Surrogate-model predictions for real and hypothetical materials (not calculations).

Q: What does ML-r2SCAN give for Ca dissolved in Ta at 650 K?
A: The free energy of grain boundary segregation is -1.17 eV.

Task: estimate the ML-r2SCAN result for Pd dissolved in Al at 900 K.
Answer: free energy of grain boundary segregation -0.36 eV

Q: What does ML-r2SCAN give for Bi dissolved in Cu at 400 K?
A: The free energy of grain boundary segregation is -1.05 eV.

Task: estimate the ML-r2SCAN result for F dissolved in Cu at 700 K.
Answer: free energy of grain boundary segregation -0.92 eV